Surrogate-model predictions

We ran estimated r2SCAN+rVV10 on Im-3m Mo(110) on Cmce CoGe2(110) and found that its work of separation W_sep is 4.2 J/m².

We ran estimated r2SCAN+rVV10 on wurtz-stannite Cu₂MgSiS₄ (010) with a trigonal La₂O₂S (011̄1) overlayer and found that its work of separation W_sep is 0.5 J/m².